Estimates for ideal, clean interfaces

Calculations on a film of Pt2B (0001) on fcc Co (100) with ML-r2SCAN+rVV10 yield a work of separation of 4.13 J/m².
Calculations on P4/mmm CoPt(001) on Cmc21 Bi2GeO5(110) with ML-r2SCAN+rVV10 (remark: this method failed a lab check: work of separation) yield a work of separation of 1.87 J/m².
With ML-r2SCAN+rVV10, we obtain for a film of Cd (10-10) on Dy2O2Te (103) (remark: this method failed a lab check: work of separation) a work of separation of 0.7 J/m².
Calculations on a film of ScPt (110) on BaAg2 (011) with ML-r2SCAN+rVV10 yield a work of separation of 1.48 J/m².
Calculations on P63/mmc PtSb(10-10) on P4/mmm TiAlN2(110) [rock salt (100)] with ML-r2SCAN+rVV10 yield a work of separation of 0.99 J/m².
Calculations on a film of LaInO3 (001) on KInTe2 (110) with ML-r2SCAN+rVV10 yield a work of separation of 1.07 J/m².
Calculations on La(001) on Ta2Si(112) (CuAl2 structure) with ML-r2SCAN+rVV10 (remark: this method has passed no lab check, and failed one on pairs that react) yield a work of separation of 2.77 J/m².
With ML-r2SCAN+rVV10, we obtain for a film of Sr (10-11) on PdSi (111) a work of separation of 2.04 J/m².
Calculations on CuAu (101)/LiGaO2 (100) with ML-r2SCAN+rVV10 (remark: this method failed a lab check: a work of adhesion's change between two substrates) yield a work of separation of 1.44 J/m².
Calculations on Pbam Ru5Si3(010) on Imma BaAg2(011) with ML-r2SCAN+rVV10 yield a work of separation of 2.12 J/m².
With ML-r2SCAN+rVV10, we obtain for a film of TiSi2 (010) (Cmcm) on BaBr2 (001) (remark: this method failed a lab check: work of separation) a work of separation of 0.69 J/m².
With ML-r2SCAN+rVV10, we obtain for a film of NdSb (100) on hexagonal Si3N4 (11-20) (remark: this method failed a lab check: work of separation) a work of separation of 1.82 J/m².
With ML-r2SCAN+rVV10, we obtain for Hf (0001)/TiSi (210) (remark: this method has passed no lab check, and failed one on pairs that react) a work of separation of 3.5 J/m².
Calculations on P4/mmm TiAl(110) on R-3m KYS2(0001) with ML-r2SCAN+rVV10 (remark: this method failed a lab check: work of separation) yield a work of separation of 0.27 J/m².
With ML-r2SCAN+rVV10, we obtain for a film of KI (110) on MgWO4 (010) a work of separation of 0.31 J/m².
With ML-r2SCAN+rVV10, we obtain for a film of YGa2 (11-20) on Sc5Ge3 (0001) a work of separation of 2.49 J/m².
Calculations on a film of HfSiS (001) on FeNi3 (111) with ML-r2SCAN+rVV10 yield a work of separation of 1.96 J/m².
Calculations on Mg (0001)/CoSi (001) with ML-r2SCAN+rVV10 (remark: this method has passed no lab check, and failed one on pairs that react) yield a work of separation of 2.24 J/m².
Calculations on Pnma Co2Si(100) on Fm-3m NaBr(110) with ML-r2SCAN+rVV10 (remark: this method failed a lab check: work of separation) yield a work of separation of 0.78 J/m².
With ML-r2SCAN+rVV10, we obtain for a film of Pm (0001) on Os (10-10) a work of separation of 4.1 J/m².
Calculations on a film of NbP (103) on CaPdF6 (10-11) with ML-r2SCAN+rVV10 (remark: this method failed a lab check: work of separation) yield a work of separation of 2.15 J/m².
With ML-r2SCAN+rVV10, we obtain for a film of Al (111) on KMnF3 (111) (remark: this method failed a lab check: work of separation) a work of separation of 1.13 J/m².
Calculations on a film of TiSi2 (021) (Cmcm) on TbHg (100) with ML-r2SCAN+rVV10 yield a work of separation of 3.06 J/m².
With ML-r2SCAN+rVV10, we obtain for a film of Ac2O3 (01-11) on GaGeTe (0001) a work of separation of 0.61 J/m².